ML-DFT (r2SCAN) predicts that the (0001) surface of Ca7SnGe8F48 in R3 has an ionization potential of 7.69 eV.